Estimates for ideal, clean interfaces

According to estimated r2SCAN+rVV10, P-6m2 NbN(10-10) on Im-3m Mo(110) has a work of interfacial separation of 3.81 J m-2.
At the estimated r2SCAN+rVV10 level, cubic NbO (110) deposited on trigonal Zr₅Te₆ (101̄1) shows a work of interfacial separation of 1.72 J m-2.
According to estimated r2SCAN+rVV10, monoclinic HfO₂ (101̄) deposited on cubic BAs (100) has a work of interfacial separation of 1.38 J m-2.
According to estimated r2SCAN+rVV10, C15 MgCu₂ (100) deposited on tetragonal WSi₂ (001) has a work of interfacial separation of 2.97 J m-2.